Surrogate-model predictions

When a film of Ni(111) on Ti2N(111) is calculated with estimated r2SCAN+rVV10 (remark: this method has passed no lab check, and failed one on pairs that react), the interfacial work of separation is 3.71 J/m^2. We ran estimated r2SCAN+rVV10 on Fm-3m TiN(100) on Pm-3m Pd3Sn(100) and found that its interfacial work of separation is 2.28 J/m^2. We ran estimated r2SCAN+rVV10 on trigonal Ag2F(01-11)/monoclinic MoTe2(001) and found that its interfacial work of separation is 0.79 J/m^2. We ran estimated r2SCAN+rVV10 on a film of Fe(110) on WC-terminated W2C(110) (remark: this method has passed no lab check, and failed one on pairs that react) and found that its interfacial work of separation is 4.43 J/m^2. When tetragonal NbP(101)/hexagonal Y5Si3(10-10) is calculated with estimated r2SCAN+rVV10, the interfacial work of separation is 2.99 J/m^2. When I-4 Ni3P(110) on P63/mmc Ti2GaN(0001) is calculated with estimated r2SCAN+rVV10, the interfacial work of separation is 4.65 J/m^2. When W(100) [Pm-3n]/tetragonal YB4(001) is calculated with estimated r2SCAN+rVV10, the interfacial work of separation is 5.24 J/m^2. When tetragonal Hf2Ge(112)/orthorhombic Cu3Ge(100) is calculated with estimated r2SCAN+rVV10, the interfacial work of separation is 3.16 J/m^2. We ran estimated r2SCAN+rVV10 on cubic LuMg(100)/cubic ScNi2(100) and found that its interfacial work of separation is 3.29 J/m^2. When hexagonal CdSe(11-20)/orthorhombic CuSbS2(001) is calculated with estimated r2SCAN+rVV10, the interfacial work of separation is 0.27 J/m^2. When cubic VH2(111)/cubic Rb2Se(111) is calculated with estimated r2SCAN+rVV10 (remark: this method failed a lab check: work of separation), the interfacial work of separation is 0.3 J/m^2. When cubic YB6(110)/cubic TiN(100) is calculated with estimated r2SCAN+rVV10, the interfacial work of separation is 2.04 J/m^2. When monoclinic NbSb2(001)/cubic Bi2Ru2O7(110) is calculated with estimated r2SCAN+rVV10, the interfacial work of separation is 3.17 J/m^2. We ran estimated r2SCAN+rVV10 on P42/m PdS(001) on I4/mmm Ba2SnO4(001) and found that its interfacial work of separation is 0.96 J/m^2. When cubic Ir(100)/hexagonal VP(10-10) is calculated with estimated r2SCAN+rVV10, the interfacial work of separation is 4.76 J/m^2. When cubic Ge(100)/cubic CdS(110) is calculated with estimated r2SCAN+rVV10, the interfacial work of separation is 1.01 J/m^2. When hexagonal SrPd5(11-21)/cubic Ta(111) is calculated with estimated r2SCAN+rVV10, the interfacial work of separation is 4.27 J/m^2. When tetragonal Y2BiO2(001)/hexagonal NiSb(10-11) is calculated with estimated r2SCAN+rVV10, the interfacial work of separation is 2.65 J/m^2. When Pnma Ni3B(001) on P213 PtAl(110) is calculated with estimated r2SCAN+rVV10, the interfacial work of separation is 3.73 J/m^2. When hexagonal VP(10-10)/cubic TiRu(110) is calculated with estimated r2SCAN+rVV10, the interfacial work of separation is 3.81 J/m^2. When hexagonal Dy(10-10)/orthorhombic BaSiO3(001) is calculated with estimated r2SCAN+rVV10 (remark: this method failed a lab check: work of separation), the interfacial work of separation is 1.23 J/m^2. When cubic Co2MnAl(110)/cubic Ti3AlN(110) is calculated with estimated r2SCAN+rVV10, the interfacial work of separation is 4.35 J/m^2. We ran estimated r2SCAN+rVV10 on I4/mmm La2BiO2(103) on P63/mmc BaAgSb(11-20) (remark: this method failed a lab check: work of separation) and found that its interfacial work of separation is 0.77 J/m^2. We ran estimated r2SCAN+rVV10 on cubic GaAs(110)/cubic ZrOS(100) and found that its interfacial work of separation is 1.01 J/m^2.